These calculated values have been blurred a little, so none is exact.

Using approximate r2SCAN+rVV10 with HSE06 band edges, we find that the n-type Schottky barrier for Pm-3m MgAu(100) on Pmn21 Te2SO7(010) (remark: this method failed a lab check: a barrier's change between two metals on one substrate) is about 2.41 eV.
Within the approximate r2SCAN with HSE06 band edges approximation, the n-type Schottky barrier for Ge(111) with a TiCr2 overlayer (remark: this method failed its lab check) takes the value 0.27 eV.
For reference, the approximate r2SCAN+rVV10 with HSE06 band edges n-type Schottky barrier for a film of hexagonal YCu5(11-21) on rhombohedral RbTbSe2(10-14) (remark: this method failed a lab check: a barrier's change between two metals on one substrate; 4f levels left out) is about 0.28 eV.
Applied to NiAl(110) in contact with ThO2(111), approximate r2SCAN+rVV10 with HSE06 band edges gives the n-type Schottky barrier as 2.31 eV.
Going by approximate r2SCAN+rVV10 with HSE06 band edges, the n-type Schottky barrier for a film of orthorhombic Ag3Sn(100) on cubic Mg2Sn(110) (remark: this method failed a lab check: a barrier's change between two metals on one substrate) should be about 0.37 eV.
For the n-type Schottky barrier of a film of bcc Mo(111) on cubic CeO2(111) (remark: this method failed a lab check: a barrier's change between two metals on one substrate), approximate r2SCAN+rVV10 with HSE06 band edges yields about 1.0 eV.
System: ZnS(001) with a ScIr2 overlayer (remark: this method failed its lab check); functional: approximate r2SCAN with HSE06 band edges; n-type Schottky barrier: 1.0 eV.
Evaluating the n-type Schottky barrier for CoGa on Si(110) (remark: this method failed its lab check) with approximate r2SCAN with HSE06 band edges gives 0.39 eV.
